Values estimated by a neural network for possibly hypothetical materials

ML-r²SCAN run on rhombohedral Ni18Ga13In4La3 in R3, rhombohedral finished: elastic constant C13 = 87 GPa
ML-r²SCAN run on tetragonal Al4GaAg3Ca2 in P-4m2, tetragonal finished: interband part of Im ε(ω) at a photon energy of 0.5 eV = 69
ML-r²SCAN run on Mn2Rh3Ag in Cmmm finished: max. atomic-sphere spin moment ms = 3.8 μB
ML-r²SCAN run on tetragonal GaZn2Ir4Sc in P4/mmm, tetragonal finished: best-axis ρλ = 12 ×10⁻¹⁶ Ω m²
ML-r²SCAN run on cubic Pt2K in Fd-3m, cubic finished: interband part of Im ε(ω) at a photon energy of 3 eV = 8
ML-r2SCAN+U run on orthorhombic manganese(III) orthophosphate (MnPO4) in Pnma, orthorhombic, (101) surface plane finished: ESS − EV (filled surface states) = 0.27 eV
ML-r2SCAN shifted to the HSE06 gap run on HfH11C8SN3O6 in P-1 finished: long-wavelength index of refraction = 1.8
ML-r2SCAN+U+rVV10 run on rhombohedral ZnGe3O7 in R-3, rhombohedral finished: mh* (ab plane) = 5 m₀